Ca2HfS4(101) surface (space group No. 62) / ML-r²SCAN+rVV10 / VBM depth below vacuum: 5.27 eV
FeNi5Rh2 (space group No. 139) / ML-r2SCAN / free-carrier plasma frequency: 5.41 eV
CsPO2Cl2(100) surface (space group No. 115) / ML-r2SCAN / VBM depth below vacuum: 7.06 eV
Li6Al2Ru3Br18Cl6 (space group No. 15) / ML-r2SCAN / effective mass of a hole (m*_h): 7.3 mₑ
ReZr on amorphous ZrO2 / ML-r2SCAN (remark: a learned potential made the glass; this method failed a lab check) / EWF: 3.71 eV
BL KF(H2O)2 / ML-r²SCAN+rVV10 (remark: this method failed a lab check) / work of separation W_sep: 0.563 J/m^2
LaSi/AlGaN2(0001) Schottky junction / ML-r²SCAN with HSE06 band edges (remark: this method failed a lab check) / electron barrier height: 0.63 eV
Ba3Cu2Al2F16 (space group No. 4) / ML-r²SCAN and HSE06 / static relative permittivity: 9.0
Sc6Mn3Cu6RuGa2 (space group P4/mmm), (100) surface / ML-r2SCAN / surface energy σ: 1.64 J/m^2
Fe3V2O8(100) surface (space group No. 64) / ML-r²SCAN+U / VBM depth below vacuum: 5.75 eV
RbCdBr2F (space group P4/mmm) / ML-r²SCAN+rVV10 / effective mass of a hole (m*_h): 0.95 mₑ
YPdSb (space group No. 216) / ML-r2SCAN / static relative permittivity: 18.7
amorphous Te16Se84 / ML-HSE06 (remark: a learned potential made the glass) / predicted electronic gap not counting tail states: 1.82 eV
LiBa2ReN4 (space group P21/m), C on N's site / ML-HSE06 (remark: further charges may be stable) / (0/−) level relative to the valence band maximum: 1.26 eV
AgCuVO4 (space group No. 62) / ML-r2SCAN / effective mass of a hole (m*_h): 5.2 mₑ
ScCuB4 (space group No. 55) / ML-r2SCAN / ΔE_f: -0.46 eV per atom